Estimated by a model fitted to DFT

Within ML-estimated HSE06, the complex formed by a substitutional carbon impurity at the nitrogen site and a substitutional molybdenum impurity at the gallium site (C_N–Mo_Ga) in alpha-gallium mononitride is found to have a binding energy of the complex for neutral defects (energy released on pairing) of 2.73 eV.

Within surrogate HSE06, As on B's site next to Lu on B's site in h-BN (P63/mmc) is found to have a binding energy of the complex for As_B (q = +2) + Lu_B (q = 0) -> (As_B-Lu_B) (q = +2) (energy released on pairing) of 0.57 eV.

Within ML-predicted HSE06, the complex formed by a gallium antisite on the antimony site and a substitutional niobium impurity at the gallium site (Ga_Sb–Nb_Ga) in gallium(III) antimonide-I is found to have a binding energy of the complex for Ga_Sb (q = -1) + Nb_Ga (q = 0) -> (Ga_Sb-Nb_Ga) (q = -1) (energy released on pairing) of 0.36 eV.

Nickel diffusing interstitially in wurtzite zinc monoxide (q = +1) was studied in surrogate r2SCAN, where its migration barrier equals 0.45 eV.

Nb on Hf's site next to interstitial C in monoclinic HfO2 (P21/c) was studied in ML-estimated HSE06, where its binding energy of the complex for Nb_Hf (q = +1) + Cᵢ (q = +2) -> (Nb_Hf-Cᵢ) (q = +3) (energy released on pairing) equals 0.06 eV.

Within surrogate HSE06, phosphorus diffusing interstitially in tetragonal strontium titanium trioxide (q = +3) is found to have a migration barrier of 1.03 eV.

Within ML-predicted HSE06, silver diffusing interstitially in orthorhombic disilicon dinitride oxide (q = +2) is found to have a migration barrier of 0.68 eV.

Within ML-HSE06, the complex formed by a substitutional magnesium impurity at the silicon site and interstitial nitrogen (Mg_Si–Nᵢ) in 4H-carborundum (remark: shallow levels aren't counted) is found to have a charge-state transition level (-/0) referenced to the VBM of 1.27 eV.

The complex formed by a substitutional tin impurity at the aluminum site and an aluminum vacancy (Sn_Al–V_Al) in corundum (aluminum(III) oxide) was studied in ML-HSE06, where its binding energy of the complex for Sn_Al (q = +1) + V_Al (q = -2) -> (Sn_Al-V_Al) (q = -1) (energy released on pairing) equals 1.45 eV.

Within ML-predicted HSE06, the complex formed by a substitutional arsenic dopant and interstitial sodium (As_C–Naᵢ) in carbon (Fd3̄m) is found to have a binding energy of the complex for neutral defects (energy released on pairing) of 1.62 eV.

Within ML-HSE06, Pd migration by the interstitial mechanism in Ga2O3 (C2/m) (β-phase, charge 0) is found to have a migration barrier of 0.31 eV.

Within surrogate HSE06, the complex formed by a substitutional phosphorus dopant and interstitial vanadium in diamond cubic elemental silicon (Fd3̄m) (remark: shallow levels aren't counted) is found to have a charge-state transition level (0/+) under the CBM of 0.32 eV.

Te migration by the vacancy mechanism in GaP (F-43m) (zinc-blende, on P's site, paired with a vacancy of P, charge 0) was studied in ML-r2SCAN, where its migration barrier equals 3.1 eV.

Ru migration by the interstitial mechanism in Y3Al5O12 (Ia-3d) (garnet, charge +2) was studied in estimated r2SCAN, where its migration barrier equals 1.44 eV.

Within ML-r2SCAN, germanium diffusing interstitially in zinc-blende ZnSe (q = +2) is found to have a migration barrier of 0.89 eV.

P on O's site next to Ta on Be's site in wurtzite BeO (P63mc) was studied in ML-HSE06 (remark: shallow levels aren't counted), where its charge-state transition level (2+/3+) referenced to the VBM equals 1.04 eV.

The complex formed by a substitutional calcium impurity at the lanthanum site and a substitutional phosphorus impurity at the aluminum site (Ca_La–P_Al) in rhombohedral lanthanum aluminium oxide was studied in estimated HSE06 (remark: shallow levels aren't counted), where its charge-state transition level (+/2+) referenced to the VBM equals 0.04 eV.

Within ML-predicted HSE06, the complex formed by a substitutional arsenic impurity at the titanium site and a substitutional tin impurity at the titanium site (As_Ti–Sn_Ti) in anatase (titanium(IV) oxide) is found to have a binding energy of the complex for As_Ti (q = -1) + Sn_Ti (q = 0) -> (As_Ti-Sn_Ti) (q = -1) (energy released on pairing) of 0.08 eV.

The complex formed by a substitutional gallium dopant and interstitial beryllium (Ga_Ge–Beᵢ) in diamond-cubic germanium (Fd3̄m) was studied in estimated HSE06, where its binding energy of the complex for E_F at the CBM (energy released on pairing) equals 0.24 eV.

The complex formed by a substitutional magnesium impurity at the zirconium site and a substitutional tellurium impurity at the oxygen site (Mg_Zr–Te_O) in monoclinic zirconium(IV) oxide (P2₁/c) was studied in ML-estimated HSE06 (remark: shallow levels aren't counted), where its charge-state transition level (4+/6+) referenced to the VBM equals 0.57 eV.

P on O's site next to interstitial F in Cu2O (Pn-3m) was studied in ML-predicted HSE06 (remark: shallow levels aren't counted), where its charge-state transition level (2-/-) referenced to the VBM equals 1.53 eV.

Within ML-predicted HSE06, the complex formed by a substitutional iron impurity at the gallium site and an arsenic vacancy (Fe_Ga–V_As) in cubic gallium monoarsenide is found to have a binding energy of the complex for Fe_Ga (q = 0) + V_As (q = +1) + h⁺ -> (Fe_Ga-V_As) (q = +2) (energy released on pairing) of 0.82 eV.

Within ML-estimated HSE06, palladium diffusing interstitially in zinc-blende ZnS (q = +3) is found to have a migration barrier of 0.86 eV.

Within ML-estimated HSE06, the complex formed by a substitutional beryllium impurity at the hafnium site and a substitutional lanthanum impurity at the hafnium site (Be_Hf–La_Hf) in ordered Hf₀.₅Zr₀.₅O₂ (Pc) (ordered alloy structure) (remark: shallow levels aren't counted) is found to have a charge-state transition level (3-/-) referenced to the VBM of 1.88 eV.

Within ML-estimated HSE06, As on N's site next to a vacancy of Si in β-Si3N4 (P63/m) (remark: shallow levels aren't counted) is found to have a charge-state transition level (4-/3-) referenced to the VBM of 4.46 eV.

Within ML-HSE06, bromine diffusing interstitially in tetragonal tin(II) oxide (q = +3) is found to have a migration barrier of 1.07 eV.

The complex formed by a substitutional cadmium impurity at the indium site and an indium vacancy (Cd_In–V_In) in cubic diindium trioxide was studied in surrogate HSE06, where its binding energy of the complex for Cd_In (q = 0) + V_In (q = +1) -> (Cd_In-V_In) (q = +1) (energy released on pairing) equals 1.46 eV.

The complex formed by a substitutional calcium impurity at the aluminum site and a substitutional nitrogen impurity at the arsenic site (Ca_Al–N_As) in zinc-blende aluminium arsenide was studied in estimated HSE06 (remark: shallow levels aren't counted), where its charge-state transition level (-/0) under the CBM equals 1.82 eV.

The complex formed by a substitutional rhenium impurity at the hafnium site and a substitutional antimony impurity at the hafnium site (Re_Hf–Sb_Hf) in zircon-type hafnium(IV) silicate was studied in surrogate HSE06 (remark: shallow levels aren't counted), where its charge-state transition level (3-/2-) referenced to the VBM equals 6.37 eV.

Within ML-HSE06, the complex formed by a substitutional niobium impurity at the aluminum site and a substitutional scandium impurity at the aluminum site (Nb_Al–Sc_Al) in wurtzite aluminium nitride (P6₃mc) (remark: shallow levels aren't counted) is found to have a charge-state transition level (+/2+) under the CBM of 2.7 eV.

Within estimated HSE06, vacancy-assisted diffusion of substitutional copper on cadmium sites in zinc-blende cadmium(II) telluride (q = -3) is found to have a migration barrier of 1.27 eV.

Ti on W's site next to interstitial H in 2H-WSe2 (P63/mmc) was studied in ML-estimated HSE06, where its binding energy of the complex for E_F at the VBM (energy released on pairing) equals 0.47 eV.